Properties predicted by machine learning for known or invented materials (not first-principles results).

According to ML-r2SCAN+rVV10, C16H14N6O in P-1, No. 2 has an effective mass of holes of 9 m0. At the ML-r²SCAN level, Sr at infinite dilution in Zr in P63/mmc, No. 194 shows a solution energy relative to the elemental solute of 1.9 eV. According to ML-r2SCAN with HSE06's shift, amorphous Si51B34Al15 oxynitride with 56% N (remark: a learned potential made the glass; this method failed a lab check) has an estimated band gap energy by the Tauc method of 4.9 eV. At the ML-r2SCAN+U+rVV10 level, Ba5Co6O17TmY2(001) surface in P-1, No. 2 (remark: 4f levels left out) shows an ionization potential of 3.9 eV. At the ML-r2SCAN+rVV10 level, the (111) surface of RbLiGeS3 in Pbcm shows an ionization potential of 5.1 eV. At the ML-r2SCAN with hybrid band edges level, amorphous Dy2O3 on Si (remark: a learned potential made the glass; this method failed a lab check; 4f levels left out) shows an electron injection barrier of 1.5 eV. At the ML-r2SCAN+rVV10 with HSE06 band edges level, Zn_In in InSb in P63mc, No. 186 (remark: further charges may be stable) shows an ε(+1/0) − Ev of 0.0 eV. At the ML-r2SCAN+rVV10 level, cobalt disilicide (110)/monolayer gallium(II) sulfide shows an ideal work of separation (unrelaxed) of 0.4 J/m². At the ML-r²SCAN level, Ag17Os9Sb(10-14) surface in R3m, No. 160 shows a surface energy σ of 1.2 J/m². At the ML model of a dielectric-dependent hybrid with spin–orbit coupling level, the LaAl0.75Sc0.25O3/yttrium indium oxide heterojunction, strained to BiGa0.75Sc0.25O3 (001) (remark: this method failed a lab check) shows a CBO (YInO3 relative to LaAl0.75Sc0.25O3) of -1.0 eV. According to ML-r²SCAN, Ac2Br6Cl4Cs2Mg in I4/mmm, No. 139 has an estimated bandgap energy of 4.7 eV. At the ML-HSE level, interstitial H in RuAl2 in Fddd (remark: further charges may be stable) shows an ε(+1/0) − Ev of 0.5 eV. According to ML-r2SCAN+rVV10, BL VRuTe4 (remark: this method failed a lab check) has a work of separation of 0.38 J/m². According to ML-r²SCAN, X1-Lu2O5Si(102) surface has a surface energy σ of 1.1 J/m². At the ML model of a dielectric-dependent hybrid with spin–orbit coupling level, the β-Al0.75In0.5Ga0.75O3/β-AlGaO3 heterojunction, strained to β-Al1.5Ga0.5O3 (010) (remark: this method failed a lab check) shows a CBO (β-AlGaO3 relative to β-Al0.75In0.5Ga0.75O3) of 1.4 eV. According to ML-r²SCAN, crystalline CrAu in contact with a-ZrO2 (remark: a learned potential made the glass) has a work of separation W_sep without relaxation of 1.9 J/m². At the ML-r2SCAN+rVV10 with HSE06 band edges level, P3121 Te(10-10) on I41/a BaWO4(101) shows a VBO (Te relative to BaWO4) of 2.5 eV. According to ML-r²SCAN, Hf3La2O11Ti in P-6, No. 174 has an incompressibility of 169 GPa. At the ML-r²SCAN level, a dilute Mn solute in Pt in Fm-3m shows a solution energy relative to the elemental solute of -2.2 eV. At the ML-HSE level, GeLi2O4Zn in I-43m, No. 217 shows an estimated bandgap energy of 4.9 eV. At the ML-r²SCAN level, In2Pd3Ti3 in R-3m, No. 166 shows an estimated bandgap energy of 0.0 eV. According to ML-HSE06 with spin–orbit coupling, InAs0.75P0.25/InAs0.375P0.625 on InP(110) (remark: this method failed a lab check) has a VBO (InAs0.75P0.25 relative to InAs0.375P0.625) of 0.2 eV. At the ML-r²SCAN level, amorphous Co0.55Ni0.17B0.16Ta0.12 (remark: a learned potential made the glass) shows a density (d) of 10.2 g/cm³. According to an ML model of the study of a defect (r2SCAN, against HSE06's band edges), Rh_Ti in cubic O8Ti3Zn2 (remark: further charges may be stable) has a defect formation energy for a midgap Fermi level, minimized over the allowed atomic chemical potentials of 0.8 eV.